Estimates, from a fitted model

compound | ML-estimated ΔH_f [eV/atom]
Ag2S2O7 is -1.20
Ca5Si3F22 is -3.90
Y5Pd3 is -0.74
YCuBr5 is -1.43
Fd-3m Al2Pr0.5Sc0.5 is -0.55
Ca3(NbO4)2 is -3.21
Ca(GaH4)2 is -0.13
Li5AsO5 is -2.16
IKO2 is -1.08
K(CuS)2 is -0.69
Rb2Na3Ga3CoSe8 is -1.03
GaH3 is 0.17
La2Hg17 is -0.23
SbBr5 is -0.47
Ru6Cl4O2 (P21/c, no. 14) is -0.42
CoClO is -1.01
Y2Zr2Te7 is -1.27
Li3GaAsP is -0.72
La3Hg2 is -0.46
V2Mo3 is -0.11
Se0.23Te0.77 is -0.04
O3Ni4 is -1.01
LiInAu7 is -0.19
BiSBr0.71Cl0.29 is -0.62